## ZnBeSe2 (#31), Mg dopant on a Be site, growth conditions most conducive to defect formation
ML-r2SCAN+rVV10 with HSE06 band edges results
remark: further charges may be stable
formation energy with the Fermi level at midgap: 0.2 eV

## CsCu2Sb (P4/nmm), Cs and Sb on each other's sites, charge: 0
ML-r²SCAN results
defect formation energy E_form of a closely spaced antisite pair: 2.9 eV

## Na2Sn2Se3 (#199), Se vacancy defect, growth conditions most conducive to defect formation
ML-r2SCAN+rVV10 with HSE06 band edges results
remark: further charges may be stable
formation energy with the Fermi level at midgap: 1.4 eV

## scandium(III) telluride (#221)
ML-r2SCAN+rVV10 results
isotropic average of the lattice thermal conductivity tensor at 300 K without isotopic disorder (phonon Boltzmann equation, r2SCAN meta-GGA): 4 W/(m·K)

## Fe(110) on LaPO4(001) (monazite structure)
ML-r2SCAN+rVV10 with HSE06 band edges results
electron Schottky barrier: 3.0 eV

## Ag(NH3)I (#11)
ML-r2SCAN+rVV10 results
B_0: 18 GPa

## Si53Ge27S20 glass
ML-r²SCAN results
remark: a learned potential made the glass
ε_s: 15

## Ru(0001) on a W-terminated W2B(001) (CuAl2 type) substrate
ML-r2SCAN+rVV10 results
remark: this method failed a lab check
interfacial work of separation: 6.1 J m-2

## Si5As2PdSe13 (P1), Se on Pd's site, in the growth that favours it most
ML-r2SCAN+rVV10 with HSE06 band edges results
remark: further charges may be stable
formation energy with the Fermi level at midgap: 0.8 eV

## Y4SiTeS2 (#10)
ML-HSE06 results
predicted electronic band gap: 0.0 eV

## BaPI5 (#2)
ML-HSE06 results
predicted electronic band gap: 2.3 eV

## body-centered cubic molybdenum, dilute Ga solute
ML-r²SCAN results
enthalpy of solution from the pure element: -0.2 eV

## In0.875Ga0.125As0.8125Sb0.1875/InAs on GaSb(001)
ML-HSE06+SOC results
remark: this method failed a lab check
band offset CBM(InAs) − CBM(In0.875Ga0.125As0.8125Sb0.1875): 0.0 eV

## BaHfSi3O9 (#188), Ba_i migration, ion charge: 2, path: the easiest
ML-r2SCAN on a learned potential's paths results
E_mig: 2.9 eV

## BaLaInO4 (Pca21)
ML-HSE06 results
E_f: -2.6 eV atom⁻¹

## NiAl(110) on a Ga2O3(0001) (corundum structure) substrate
ML-r2SCAN+rVV10 with HSE06 band edges results
electron Schottky barrier: 0.9 eV